These calculated values have been blurred a little, so none is exact

Compound, Space group, System, Method, Remark, Result
HfO2, Pca21, nearest-neighbor pair of a Ta atom occupying a Hf site and substitutional Al on the Hf sublattice, approximate HSE06, some electrons of Al_Hf–Ta_Hf(-5) may be the host's own; Al_Hf–Ta_Hf(-5) may not be converged; some electrons of Ta_Hf(-4) may be the host's own, binding energy (positive if they attract) (Al_Hf(-1) + Ta_Hf(-4) → Al_Hf–Ta_Hf(-5)) -0.29 eV
α-Al2O3, R-3c, Y-on-Al substitution and the Mg-on-Al substitution side by side, approximate HSE06, -, 0/-1 level relative to the VBM 1.23 eV
β-Si3N4, P63/m, one Hf atom in place of a host Si atom in the first coordination shell of substitutional B on the Si site, approximate HSE06, some electrons of B_Si–Hf_Si(-2) may be the host's own, pair binding energy (B_Si(-1) + Hf_Si(-1) → B_Si–Hf_Si(-2)) -0.15 eV
baddeleyite (ZrO2), -, oxygen atom at an interstitial site beside germanium on the zirconium site, approximate HSE06, -, complex binding energy for total charge +1 0.26 eV
wurtzite AlN, -, Zn_Al-V_Al complex, approximate HSE06, Zn_Al–v_Al can rearrange into a lower defect; v_Al can rearrange into a lower defect, complex binding energy for total charge -1 0.29 eV
A-La2O3, -, vacant O site immediately neighbouring Zr at a site normally held by La, approximate HSE06, -, +3/+2 charge-state transition energy above the VBM 4.07 eV
diamond (C), -, Ge on the C site next to Si replacing a C atom, approximate HSE06, -, binding energy with pair and constituents neutral -3.02 eV
diamond cubic Si, Fd-3m, Ni at an interstitial site adjacent to Sn substituting for Si, approximate HSE06, -, binding energy (attraction positive) for Sn_Si(0) + Ni_i(0) + h⁺ → Sn_Si–Ni_i(+1) 0.08 eV
α-quartz SiO2, -, nearest-neighbour pair of substitutional S on the O site and the K_i defect, approximate HSE06, the host may rearrange around S_O–K_i(0), binding energy (positive if they attract) (between neutral defects) 0.82 eV
4H-SiC, -, Sc on Si's site next to a vacancy of C, approximate HSE06, -, transition level for -1/-2 relative to the VBM 2.19 eV
rhombohedral LaAlO3, R-3c, Mg in place of one Al atom, approximate HSE06, -, energy of the 0/-1 transition below the conduction band bottom 5.29 eV
wurtzite GaN, P63mc, substitutional C on the N sublattice, approximate HSE06, -, 0/-1 transition level relative to the CBM (downward) 2.63 eV
cubic In2O3, -, Ga_In-Hf_In pair, approximate HSE06, -, binding energy for E_F pinned at the conduction band's bottom 0.12 eV
InGaZnO4, P2/m, "substitutional W on the In sublattice beside Mg substituting for Zn, an ordered alloy", approximate HSE06, -, charge-neutral pair binding energy -0.35 eV
2H-WS2, P63/mmc, N substituting for S and Cl occupying one S site on neighbouring sites, approximate HSE06, at or just beyond a band edge in HSE06, "0/-1 level, VBM-referenced 1.35 eV"
monoclinic Ga2O3, -, substitutional Sn on the Ga site directly beside a vacancy left by a missing Ga atom, approximate HSE06, Sn_Ga–v_Ga(+2) can rearrange into a lower defect; the host may rearrange around Sn_Ga–v_Ga(+2); Sn_Ga–v_Ga can rearrange into a lower defect, CBM-referenced depth of ε(+2/0) 2.37 eV